# Machine-learning estimates (not first-principles results)

ML-DFT-r2SCAN predicts that SrPt₂C₈ in No. 2 has a bulk resistivity at room temperature of 20.6 μΩ cm.
ML-DFT-r2SCAN predicts that BaZrP₂ in No. 166 has a bulk resistivity at room temperature of 51 μΩ cm.
ML-DFT-r2SCAN gives Ti₆Co₃CO₂ in No. 12 a bulk resistivity at room temperature of 112 μΩ cm.
ML-DFT-r2SCAN gives Rb₁₂Er₁₈Al₂Co₃S₃₂ in No. 225 a bulk resistivity at room temperature of 92 μΩ cm.
ML-DFT-PBEsol gives YCo in Fd-3m a bulk resistivity at room temperature of 58 μΩ cm.
ML-DFT-r2SCAN gives LaAu₂Ge in No. 194 a bulk resistivity at room temperature of 67 μΩ cm.
ML-DFT-r2SCAN gives Lu3Cr2Ga10Co9 in R-3m a bulk resistivity at room temperature of 69 μΩ cm.
ML-PBEsol with spin–orbit coupling gives Si4GePdSe4 in R-3 a bulk resistivity at room temperature of 68 μΩ cm.
ML-PBEsol with spin–orbit coupling gives TlGa2Pt3 in Pnma a bulk resistivity at room temperature of 27.9 μΩ cm.
ML-DFT-r2SCAN gives IrS₂ in No. 12 a bulk resistivity at room temperature of 57 μΩ cm.
ML-DFT-r2SCAN gives Nb₂N₃ in No. 62 a bulk resistivity at room temperature of 114 μΩ cm.
ML-DFT-PBEsol gives Mn3Zn5 in Cmmm a bulk resistivity at room temperature of 25.7 μΩ cm.
ML-DFT-r2SCAN predicts that MgInGa3 in P21/c has a bulk resistivity at room temperature of 33.6 μΩ cm.
ML-DFT-PBEsol predicts that Ti₃RhPt₂ in No. 123 has a bulk resistivity at room temperature of 22.8 μΩ cm.
ML-DFT-r2SCAN predicts that Sr₂Ga₃Ni₉Pt₂ in No. 60 has a bulk resistivity at room temperature of 29.6 μΩ cm.
ML-DFT-PBEsol gives Mg2Co2Ge in P4/mbm a bulk resistivity at room temperature of 53 μΩ cm.
ML-DFT-r2SCAN predicts that Sr4Re6O19 in I23 has a bulk resistivity at room temperature of 86 μΩ cm.
ML-DFT-r2SCAN predicts that MnCoP8 in C2/c has a bulk resistivity at room temperature of 72 μΩ cm.
ML-DFT-r2SCAN gives ScGaGe in No. 189 a bulk resistivity at room temperature of 51 μΩ cm.
ML-DFT-PBEsol predicts that La₃Fe₄ in No. 148 has a bulk resistivity at room temperature of 216 μΩ cm.
ML-DFT-r2SCAN predicts that NaLi₃Ti₃Tl₄O₇ in No. 164 has a bulk resistivity at room temperature of 24.9 μΩ cm.
ML-DFT-r2SCAN gives Sr₂GaSi₃ in No. 44 a bulk resistivity at room temperature of 41.0 μΩ cm.
ML-DFT-r2SCAN predicts that Cu₂AuO₄ in No. 12 has a bulk resistivity at room temperature of 43.5 μΩ cm.
ML-DFT-r2SCAN gives HfSiSe in No. 129 a bulk resistivity at room temperature of 16.9 μΩ cm.